Predictions of a model fitted to DFT (not first-principles results)

With ML-r²SCAN with HSE06's shift, we obtain for a-Zr0.64Te0.28B0.08Ox (remark: a learned potential made the glass; this method failed a lab check) an estimated Tauc gap energy ET of 4.14 eV.
With ML-r²SCAN with HSE06's shift, we obtain for a-Ga–Te–Se (30 at.% Ga, 25 at.% Te and 45 at.% Se) (remark: a learned potential made the glass; this method failed a lab check) an estimated Tauc gap energy ET of 1.04 eV.
With ML-r²SCAN with HSE06's shift, we obtain for amorphous Hf85Fe12Zr3 oxide (remark: a learned potential made the glass; this method failed a lab check) an estimated Tauc gap energy ET of 4.59 eV.
Calculations on a-B0.63Si0.16Y0.16Na0.05Ox with ML-r²SCAN with HSE06's shift (remark: a learned potential made the glass; this method failed a lab check) yield an estimated Tauc gap energy ET of 6.91 eV.
Calculations on a-Sb–S (39 at.% Sb and 61 at.% S) with ML-r²SCAN with HSE06's shift (remark: a learned potential made the glass; this method failed a lab check) yield an estimated Tauc gap energy ET of 1.86 eV.
With ML-r²SCAN with HSE06's shift, we obtain for amorphous Ge27Bi73 (remark: a learned potential made the glass; this method failed a lab check) an estimated Tauc gap energy ET of 0.67 eV.
Calculations on amorphous Al58K27P10Sr5 oxide with ML-r²SCAN with HSE06's shift (remark: a learned potential made the glass; this method failed a lab check) yield an estimated Tauc gap energy ET of 5.41 eV.
Calculations on a-Bi0.51Pb0.49Ox with ML-r²SCAN with HSE06's shift (remark: a learned potential made the glass; this method failed a lab check) yield an estimated Tauc gap energy ET of 2.81 eV.
Calculations on a-B0.67Bi0.18Ta0.15Ox with ML-r²SCAN with HSE06's shift (remark: a learned potential made the glass; this method failed a lab check) yield an estimated Tauc gap energy ET of 4.72 eV.
Calculations on a-Ag–As–Se (12 at.% Ag, 15 at.% As and 73 at.% Se) with ML-r²SCAN with HSE06's shift (remark: a learned potential made the glass; this method failed a lab check) yield an estimated Tauc gap energy ET of 1.01 eV.
With ML-r²SCAN with HSE06's shift, we obtain for a-Si0.66Ti0.29Zn0.05Ox (remark: a learned potential made the glass; this method failed a lab check) an estimated Tauc gap energy ET of 4.76 eV.
With ML-r²SCAN with HSE06's shift, we obtain for a-Zr0.74Ge0.16Ba0.1Ox (remark: a learned potential made the glass; this method failed a lab check) an estimated Tauc gap energy ET of 5.21 eV.